# Approximate values from a learned model for real and hypothetical materials (not simulated directly)

With ML-r2SCAN, we obtain for Y8ScNi4Ir2Pd2 (C222) an E_form of -0.62 eV/atom. Calculations on Y2Fe5Mg5 (Pmmm) with ML-r2SCAN yield an E_form of 0.09 eV/atom. With ML-r2SCAN, we obtain for CaBAsO5 (P21/c) an E_form of -2.32 eV/atom. With ML-r2SCAN+U, we obtain for triclinic Ru3Nb3Zr2Li6Ba6O28 (P1) an E_form of -2.69 eV/atom. With ML-r2SCAN, we obtain for monoclinic Nb2Li2Si3O12 (C2/c) an E_form of -2.88 eV/atom. With ML-r2SCAN+rVV10, we obtain for orthorhombic AlMgLiS3 (Imm2) an E_form of -1.51 eV/atom. Calculations on Mg2Zr3CuSi5W3 (Pnma) with ML-r2SCAN yield an E_form of -0.51 eV/atom. Calculations on orthorhombic Ge6SeS2O9 (Pca21) with ML-r2SCAN+rVV10 yield an E_form of -1.34 eV/atom.